Within ML-r2SCAN, a (210) slab of Na6O(SO4)2 (space group Fm-3m, No. 225) (from the bulk band edges) is found to have an ionization energy of 4.8 eV.
Within ML-HSE06, a (010) slab of CoInF6 (space group P-1, No. 2) (from the bulk band edges) is found to have an ionization energy of 11.3 eV.
Within ML-HSE06, a (2-1-11) slab of Y3CuO5 (space group P31m, No. 157) (from the bulk band edges) is found to have an ionization energy of 5.3 eV.
A (011) slab of AgRhSiS4 (space group Imma, No. 74) (from the bulk band edges) was studied in ML-r2SCAN, where its ionization energy equals 5.3 eV.